ML estimates for possibly hypothetical materials (not calculations).

| formula | symmetry | functional | result |
|---|---|---|---|
| Al2 Co3 Ge1 Pt3 Ti4 | P3m1 | ML-DFT-r2SCAN | quasi-static Q_LSPR (−ε_1/ε_2) at 633 nm 0.01 |
| P3121 Te(10-10) on Pnma SnSe(100) | - | ML-r2SCAN+rVV10 with HSE06 band edges | conduction band lineup (Te measured from SnSe) -0.45 eV |